Estimated by a model fitted to DFT

wurtzite ZnO, C-on-O substitution as a nearest neighbour of Cu occupying one Zn site; ML-HSE06; binding energy (positive if they attract) (Fermi level at the valence band's top) 1.02 eV
α-Ge, P_Ge-N_i complex; ML-HSE06; pair binding energy (P_Ge(+1) + N_i(0) → P_Ge–N_i(+1)) 0.42 eV
4H-SiC, Be_i defect and Ga substituting for Si on neighbouring sites; surrogate HSE06 (remark: shallow levels aren't counted); position of the +1/-1 level above the VBM 2.68 eV
zinc-blende ZnS, single Sn atom replacing Zn paired with the Sr_Zn substitutional defect at nearest-neighbour distance; estimated HSE06; E_B (neutral) 0.14 eV
zinc-blende GaAs (space group F-43m), Hf on the Ga sublattice with a single Re atom replacing Ga as its nearest neighbour; ML-predicted HSE06 (remark: shallow levels aren't counted); energy of the +1/0 transition above the valence band top 1 eV
diamond, F_i-H_i pair; estimated HSE06; complex binding energy for total charge -2 -0.6 eV
YOF (space group R-3m), interstitially diffusing Si [-2], rhombohedral; ML-predicted r2SCAN; migration energy 1.61 eV
ZrSiO4 (space group I41/amd), vacancy-mediated Te_O (V_O partner) in the 0 charge state, zircon-type; ML-estimated HSE06; activation energy for migration 4.49 eV
wurtzite GaN (space group P63mc), Be substituting for Ga immediately neighbouring interstitial O; ML-HSE06; complex binding energy, Be_Ga(0) + O_i(0) → Be_Ga–O_i(0) 1.43 eV
zinc-blende CdTe (space group F-43m), complex of an interstitial C atom and a single Cl atom replacing Te at nearest-neighbour separation; surrogate HSE06; complex binding energy for total charge +1 0.62 eV
zinc-blende GaP, Sr at a site normally held by Ga and S at a site normally held by P on neighbouring sites; surrogate HSE06; binding energy associated with S_P(+1) + Sr_Ga(-1) → S_P–Sr_Ga(0) 0.79 eV
bulk 2H-WS2, nearest-neighbor pair of a Mn interstitial and the S vacancy; ML-estimated HSE06; neutral complex dissociation energy 2.18 eV
molybdenite (MoS2) (space group P63/mmc), Ti in place of one Mo atom paired with a Zn_Mo substitution; ML-estimated HSE06; binding energy (positive if they attract) (Ti_Mo(-1) + Zn_Mo(-2) → Ti_Mo–Zn_Mo(-3)) -0.42 eV
beta-Si3N4 (space group P63/m), nearest-neighbour pair of a single Sn atom replacing Si and substitutional Si on the N site; ML-estimated HSE06; binding energy at E_F = the conduction band's bottom 0.51 eV
CoSi2 (space group Fm-3m), chromium hopping via vacancies, fluorite-type, on Si's site, paired with a vacancy of Si; ML-r2SCAN; migration barrier 1.98 eV
zinc-blende ZnTe, Br(i) carrying total charge -1; surrogate HSE06; migration barrier 0.94 eV
alpha-quartz SiO2 (space group P3221), interstitial K next to interstitial Na; estimated HSE06 (remark: shallow levels aren't counted); transition level above valence band (+2/0) 5.13 eV
beta-Ga2O3 (space group C2/m), N on O's site next to interstitial Fe; ML-HSE06 (remark: shallow levels aren't counted); transition level above valence band (+3/+2) 1.05 eV
α-Al2O3, Cl interstitial beside Ga replacing an O atom; ML-predicted HSE06; charge-neutral pair binding energy 1.85 eV
zinc-blende GaSb, F_Sb substitution next to Ge substituting for Ga; surrogate HSE06; binding energy (Fermi level at the conduction band's bottom) 0.99 eV
Si-I, Pd substituting for Si paired with substitutional S on the Si site at nearest-neighbour distance; ML-predicted HSE06; binding energy (positive if they attract) (Fermi level at the valence band's top) 0.83 eV
bixbyite In2O3 (space group Ia-3), La on In's site next to a vacancy of In; ML-predicted HSE06 (remark: shallow levels aren't counted); location of ε(+1/0) above the valence band edge 0.98 eV
crystalline InGaZnO4, with Ga and Zn ordered in rows, one O atom in place of a host In atom as a nearest neighbour of interstitial Na; surrogate HSE06 (remark: shallow levels aren't counted); transition level above valence band (+1/0) 1.81 eV
rutile SnO2, F_i interstitial beside a Ta atom occupying a Sn site; estimated HSE06; fixed-charge binding energy for Ta_Sn(+1) + F_i(-1) → Ta_Sn–F_i(0) 0.77 eV
BN (space group F-43m), diffusing I interstitials in the +1 charge state, zinc-blende; surrogate r2SCAN; hopping barrier for long-range diffusion 2.94 eV
polar orthorhombic HfO2, Ni_Hf-Sn_Hf pair; ML-predicted HSE06; binding energy for Ni_Hf(-3) + Sn_Hf(-2) → Ni_Hf–Sn_Hf(-5) -0.32 eV
In1 P1, substitutional As impurity at the P site adjacent to vanadium in an interstitial position; estimated HSE06 (remark: shallow levels aren't counted); (2+/1+) double donor level above the valence band 0.66 eV
In0.5Ga0.5As, with In and Ga in alternate (001) planes (the real alloy is mostly random), Li on In's site next to interstitial Li; ML-predicted HSE06; Fermi-level-dependent binding energy at mid-gap 0.89 eV
wurtzite BeO, K on the Be sublattice paired with C occupying one O site at nearest-neighbour distance; ML-predicted HSE06; fixed-charge binding energy for C_O(+2) + K_Be(-1) → C_O–K_Be(+1) 4.9 eV
Hf0.5Zr0.5O2 in hafnia's polar orthorhombic form, with Hf and Zr in alternate (001) planes, K_Hf-La_Hf pair; ML-estimated HSE06 (remark: shallow levels aren't counted); location of ε(0/-2) above the valence band edge 1.17 eV
Si2N2O (space group Cmc21), F on O's site next to S on N's site; surrogate HSE06; binding energy in the neutral charge state 3.51 eV
monoclinic ZrO2, one C atom in an interstitial position with substitutional Ge on the Zr site as its nearest neighbour; surrogate HSE06; binding energy (positive if they attract) (between neutral defects) 1.56 eV